Estimated by a model fitted to DFT

Task: estimate the estimated r2SCAN+rVV10 result for Ti$_3$Ge(101) (I$\bar{4}$) on a MgGeP$_2$(100) (I$\bar{4}$2d) substrate (remark: this method failed a lab check: work of separation).
Answer: work per unit area to separate the interface into two free surfaces 3 J/m2

Q: What does estimated r2SCAN+rVV10 give for Sb(0001) (R$\bar{3}$m) on a V$_8$N(100) (P4$_2$/mnm) substrate?
A: The work per unit area to separate the interface into two free surfaces is 2.2 J/m2.

Q: What does estimated r2SCAN+rVV10 give for Ir$_3$Si(101) (I4/mcm) on a Cr$_2$O$_3$(01$\bar{1}$2) (R$\bar{3}$c) substrate (remark: this method failed a lab check: work of separation)?
A: The work per unit area to separate the interface into two free surfaces is 2.1 J/m2.

Task: estimate the estimated r2SCAN+rVV10 result for Na(100) (Im$\bar{3}$m) on a SrHfO$_3$(101) (Pnma) substrate (remark: this method failed a lab check: work of separation).
Answer: work per unit area to separate the interface into two free surfaces 0.9 J/m2

Task: estimate the estimated r2SCAN+rVV10 result for YSi$_2$(11$\bar{2}$0) (P6/mmm) on a CdS(111)B (F$\bar{4}$3m) substrate (remark: this method failed a lab check: work of separation).
Answer: work per unit area to separate the interface into two free surfaces 1.2 J/m2

Task: estimate the estimated r2SCAN+rVV10 result for a film of Mo(110) on lithium metasilicate-structured Li$_2$SiO$_3$(100) (remark: this method failed a lab check: a work of adhesion's change between two substrates).
Answer: reversible work per unit area to separate the interface into two free surfaces 0.7 J/m2

Task: estimate the estimated r2SCAN+rVV10 result for PtS(101) (P4$_2$/mmc) on a Ba$_4$As$_2$O(001) (I4/mmm) substrate.
Answer: work per unit area to separate the interface into two free surfaces 1.2 J/m2

Q: What does estimated r2SCAN+rVV10 give for ScB$_2$(10$\bar{1}$1) (P6/mmm) on a V(110) (Im$\bar{3}$m) substrate?
A: The work per unit area to separate the interface into two free surfaces is 4.3 J/m2.

Q: What does estimated r2SCAN+rVV10 give for a film of K(110) on orthorhombic perovskite-structured LaInO$_3$(010) (remark: this method failed a lab check: a work of adhesion's change between two substrates)?
A: The reversible work per unit area to separate the interface into two free surfaces is 2.2 J/m2.

Task: estimate the estimated r2SCAN+rVV10 result for TaNi$_3$(100) (Pmmn) on a TaRu(101) (P4/mmm) substrate.
Answer: work per unit area to separate the interface into two free surfaces 5.1 J/m2

Q: What does estimated r2SCAN+rVV10 give for PdCoO$_2$(0001) (R$\bar{3}$m) on a CdSnP$_2$(110) (I$\bar{4}$2d) substrate (remark: this method failed a lab check: work of separation)?
A: The work per unit area to separate the interface into two free surfaces is 3.3 J/m2.

Task: estimate the estimated r2SCAN+rVV10 result for TaNi$_3$(010) (Pmmn) on an InTe(100) (Fm$\bar{3}$m) substrate.
Answer: work per unit area to separate the interface into two free surfaces 2.8 J/m2